Surrogate-model predictions

With ML-r2SCAN+rVV10, we obtain for hexagonal BeO(10-10)/tetragonal Cs2HgO2(001) a work of separation of 0.42 J/m2.

Calculations on hexagonal LaGa2(0001)/trigonal Sb2Te(0001) with ML-r2SCAN+rVV10 yield a work of separation of 2 J/m2.

With ML-r2SCAN+rVV10, we obtain for orthorhombic RuSb2(110)/orthorhombic BaCl2(001) a work of separation of 0.33 J/m2.

Calculations on Cu(001) bonded to monazite-structured LaPO4(010) with ML-r2SCAN+rVV10 (remark: this method failed a lab check: a work of adhesion's change between two substrates) yield a work of separation of 0.67 J/m2.